Estimates, from a fitted model

Columns: ML-estimated Vickers hardness [HV]; ML-estimated average atomic volume [Å³]
PmTi is 124 25.2
As0.1P0.9 [#64] is 466 19.76
Gd2B4Mo is 1265 13.20
AgH2AsO4 is 189 11.61
Hf7Mg10 is 206 22.2
LuTe2 is 190 28.3
Zn0.8928Co0.0672Fe0.015Ni0.029SbS0.996 is 284 22.9
HoPt is 348 21.2
Fe0.4Ni0.6As is 569 13.96
CuAsS2 is 279 19.07
Hf9Si5C8 is 1016 13.59
Ba2S is 87 42.6
Ni44V6Mn32Al18 is 468 12.82
Pd5Br0.03Tl0.97P is 307 15.60
Sc0.84Y0.16BO3 is 891 10.58
Ba5Fe6O14 [#36] is 434 15.55